These calculated values have been blurred a little, so none is exact

At the approximate HSE level, the Hf(Al)–Oᵢ center in sapphire (Al₂O₃) shows a binding energy (positive if they attract) (Fermi level at mid-gap) of 1.81 eV.
According to approximate HSE, Sc on Hf's site next to Sc on Hf's site in HfO2 [Pca21] (remark: the host may rearrange around Sc_Hf–Sc_Hf(+1); the host may rearrange around Sc_Hf(+1)) has a binding energy (positive if they attract) (Sc_Hf(0) + Sc_Hf(+1) → Sc_Hf–Sc_Hf(+1)) of 1.06 eV.
According to approximate HSE, the Ge(Zr)–Ge(Zr) center in monoclinic ZrO₂ [P2₁/c, No. 14] has a binding energy (positive if they attract) (Ge_Zr(-2) + Ge_Zr(-2) → Ge_Zr–Ge_Zr(-4)) of -0.18 eV.
According to approximate HSE, Fe on Ga's site next to O on N's site in wurtzite GaN [P63mc] has a binding energy (positive if they attract) (Fermi level at mid-gap) of 0.32 eV.